{"compound": "K₅Ba₅Zr₂Ti₃V₅O₃₀", "space_group": "Pmma, no. 51", "method": "ML-TASK", "estimated E_g [eV]": 2.8}
{"compound": "CaGa5", "space_group": "P6/mmm", "method": "ML-r2SCAN+rVV10", "estimated E_g [eV]": 0.0}
{"compound": "Lu₂MoO₆", "space_group": "P321, no. 150", "method": "ML-DFT (r2SCAN)", "estimated E_g [eV]": 2.7}
{"compound": "C₁₀H₆Cl₄O₂Ir₂", "space_group": "P2₁, no. 4", "method": "ML-r2SCAN+rVV10", "estimated E_g [eV]": 2.4}
{"compound": "Rb₂Ca₂SbP", "space_group": "P4mm, no. 99", "method": "ML-r2SCAN+rVV10", "estimated E_g [eV]": 1.9}
{"compound": "Sr₄OF₆", "space_group": "P4₂/nmc, no. 137", "method": "ML-TASK", "estimated E_g [eV]": 6.6}
{"compound": "BaPt₂", "space_group": "Pnma, no. 62", "method": "ML-r2SCANh", "estimated E_g [eV]": 0.0}
{"compound": "Pt₂NbGa", "space_group": "P6₃/mmc, no. 194", "method": "ML-DFT (r2SCAN)", "estimated E_g [eV]": 0.0}
{"compound": "Y₅Au₂O₁₂", "space_group": "C2/m, no. 12", "method": "ML-DFT (r2SCAN)", "estimated E_g [eV]": 0.0}
{"compound": "CaV₂Al₂Co", "space_group": "P6₃/mmc, no. 194", "method": "ML-r2SCAN+rVV10", "estimated E_g [eV]": 0.0}
{"compound": "GdThGa₂Co₁₅", "space_group": "C2/m, no. 12", "method": "ML-DFT (r2SCAN)", "estimated E_g [eV]": 0.0}
{"compound": "BaSrMg₂Sn₄Se₁₂", "space_group": "P-1, no. 2", "method": "ML-r2SCAN+rVV10", "estimated E_g [eV]": 1.2}
{"compound": "Mg₁₁Sc₃In₄N₁₃", "space_group": "Imm2, no. 44", "method": "ML-DFT (r2SCAN)", "estimated E_g [eV]": 0.2}
{"compound": "Sr₈Pa₃IrF₄₄", "space_group": "P1, no. 1", "method": "ML-DFT (r2SCAN)", "estimated E_g [eV]": 0.9}
{"compound": "Ca2Pd4In3", "space_group": "Cm", "method": "ML-DFT (r2SCAN)", "estimated E_g [eV]": 0.0}
{"compound": "Gd17CoZr6O36", "space_group": "P1", "method": "ML-DFT (r2SCAN)", "estimated E_g [eV]": 0.8}
{"compound": "Li₃CePu₃S₈", "space_group": "R-3m, no. 166", "method": "ML-r2SCAN+rVV10", "estimated E_g [eV]": 0.0}
{"compound": "Er₅Ga₃", "space_group": "P4/ncc, no. 130", "method": "ML-DFT (r2SCAN)", "remark": "4f levels left out", "estimated E_g [eV]": 0.0}
{"compound": "Tl3Ni2PaO6", "space_group": "C2/m", "method": "ML-DFT (r2SCAN)", "estimated E_g [eV]": 0.6}
{"compound": "SrGa₄Mo₂RuO₁₃", "space_group": "R3m, no. 160", "method": "ML-DFT (r2SCAN)", "estimated E_g [eV]": 0.5}
{"compound": "CsKAgVTe₄", "space_group": "C2/c, no. 15", "method": "ML-DFT (r2SCAN)", "estimated E_g [eV]": 0.8}
{"compound": "Ba₁₅Co₄Cu₁₀Pd₆", "space_group": "R-3m, no. 166", "method": "ML-DFT (r2SCAN)", "estimated E_g [eV]": 0.0}
{"compound": "GaSi", "space_group": "Pmma, no. 51", "method": "ML-DFT (r2SCAN)", "estimated E_g [eV]": 0.0}
{"compound": "LuBa2(BO3)2(OH)", "space_group": "C2", "method": "ML-r2SCAN+rVV10", "estimated E_g [eV]": 4.5}
{"compound": "Na₆Mn₃MoN₆", "space_group": "Cm, no. 8", "method": "ML-r2SCANh", "estimated E_g [eV]": 1.3}
{"compound": "Ba₃YAl₂Ag₂", "space_group": "Amm2, no. 38", "method": "ML-DFT (r2SCAN)", "estimated E_g [eV]": 0.0}
{"compound": "Mn₅S₈", "space_group": "P3m1, no. 156", "method": "ML-DFT (r2SCAN)", "estimated E_g [eV]": 0.0}
{"compound": "K14Si7Ag16Se28S", "space_group": "Fdd2", "method": "ML-r2SCAN+rVV10", "estimated E_g [eV]": 1.5}
{"compound": "Mg5Sc3In3Rh4", "space_group": "P-3m1", "method": "ML-DFT (r2SCAN)", "estimated E_g [eV]": 0.0}
{"compound": "Ca6Y8Zn8SiAg", "space_group": "I4mm", "method": "ML-DFT (r2SCAN)", "estimated E_g [eV]": 0.0}
{"compound": "Ba₄Zn₂AsPN₂", "space_group": "P1, no. 1", "method": "ML-DFT (r2SCAN)", "estimated E_g [eV]": 0.8}
{"compound": "Zn₇FeSn₂Pd₅Ru₂", "space_group": "P1, no. 1", "method": "ML-DFT (r2SCAN)", "estimated E_g [eV]": 0.0}